compound & symmetry & case & functional & remark & result \\
\hline
MnNi12Si3 & P4/mmm & - & ML-r²SCAN & - & plasma frequency 2.7 eV \\
monoclinic Nb$_{2}$O$_{6}$Pd & C2/c, no. 15 & vacant oxygen site (VO), optimal growth conditions for forming the defect & ML-r2SCAN with HSE06 band edges & further charges may be stable & formation energy with Fermi level in mid gap 2.3 eV \\
a-Ga$_{0.59}$S$_{0.28}$Ge$_{0.13}$ & - & - & ML-r²SCAN & a learned potential made the glass & static dielectric constant 19 \\
Fm-3m RbF(100) on I-42d CuGaSe2(101) & - & - & ML-r2SCAN+rVV10 with HSE06 band edges & - & valence offset (film less substrate) -2.8 eV \\
triclinic Ac$_{2}$Ag$_{4}$Au$_{3}$Cu$_{3}$Te$_{12}$ & P1, no. 1 & - & ML-r2SCAN+rVV10 & - & bulk modulus 49 GPa \\
orthorhombic CrLaSe$_{3}$ & Pnma, no. 62 & - & ML-HSE06, on the structure from r2SCAN+D4 & - & electronic permittivity in HSE06 11 \\
a-Ga$_{0.78}$Sn$_{0.1}$W$_{0.1}$In$_{0.02}$O$_{x}$ & - & - & ML-r2SCAN+rVV10 & a learned potential made the glass & density 5.6 g/cm³ \\
orthorhombic NdP$_{6}$TiV$_{3}$ & Amm2, no. 38 & - & ML-r²SCAN & - & shear modulus 87 GPa \\
Zr3Co20B6 & Fm-3m & - & ML-r²SCAN & without LO-TO splitting & top optical phonon 561 cm-1 \\
orthorhombic Au$_{3}$Sn$_{5}$Sr$_{2}$ & Cmc2$_{1}$, no. 36 & - & ML-r2SCAN+rVV10 & - & energy of formation -0.5 eV/atom \\
trigonal Ni$_{2}$PtSb$_{6}$ & P$\bar{3}$1m, no. 162 & - & ML-r²SCAN & - & bulk modulus 102 GPa \\
IrGe$_{4}$ (10$\bar{1}$1) deposited on SrCN$_{2}$ (01$\bar{1}$2) & - & - & ML-r2SCAN+rVV10 with HSE06 band edges & this method failed a lab check & electron barrier 2.1 eV \\
film of BiInO$_{3}$ (100) on MoSe$_{2}$ (0001) & - & - & ML-r2SCAN+rVV10 with HSE06 band edges & - & valence offset (film less substrate) -1.4 eV \\
trigonal Al$_{12}$CaO$_{27}$Si$_{4}$ & P$\bar{3}$, no. 147 & (11$\bar{2}$0) facet & ML-r2SCAN+rVV10 & - & surface energy 2.2 J/m2 \\
monoclinic Al$_{2}$P$_{3}$Sc & Cc, no. 9 & - & ML-r²SCAN & without LO-TO splitting & top optical phonon 443 cm-1 \\
orthorhombic Cs$_{2}$S$_{4}$SmY & Pmma, no. 51 & - & ML-r2SCANh & - & static permittivity 12 \\